Machine-learning estimates, not calculations

compound; symmetry; case; functional; remark; result
monoclinic HfO2; -; vacancy of O next to interstitial N; ML-predicted HSE06; shallow levels aren't counted; (+5/+4) level measured from the valence band maximum 0.64 eV
3C-SiC; -; first-neighbour pair formed by N on the C sublattice and Re at a site normally held by C; estimated HSE06; shallow levels aren't counted; +4/+3 charge-state transition energy above the VBM 0.52 eV
silicon; -; extra Be atom between lattice sites and an extra Cu atom between lattice sites on neighbouring sites; ML-HSE06; shallow levels aren't counted; +1/0 charge-state transition energy above the VBM 0.99 eV
monoclinic ZrO2; -; Be on Zr's site next to In on Zr's site; estimated HSE06; shallow levels aren't counted; E(+2/+1) − E_VBM 0.33 eV
Hf0.5Zr0.5O2 in hafnia's polar orthorhombic form, with Hf and Zr in alternate (001) planes; -; nearest-neighbour pair of W at a site normally held by Hf and the Zr vacancy; surrogate HSE06; shallow levels aren't counted; transition level above valence band (-3/-4) 4.31 eV
α-Al2O3; -; Cd_Al-Li_Al complex; ML-predicted HSE06; shallow levels aren't counted; transition level above valence band (+2/+1) 0.2 eV
quartz (SiO2); P3221; Cu atom occupying a Si site next to a Li atom occupying a Si site; estimated HSE06; shallow levels aren't counted; position of the -4/-5 level above the VBM 5.24 eV
β-Ga2O3; -; single Mn interstitial in the first coordination shell of Hf occupying one Ga site; surrogate HSE06; shallow levels aren't counted; transition level for +2/+1 relative to the VBM 3.14 eV
β-Si3N4; -; nearest-neighbour pair of Ag substituting for Si and a single Mn interstitial; estimated HSE06; shallow levels aren't counted; transition level above valence band (-2/-3) 5.23 eV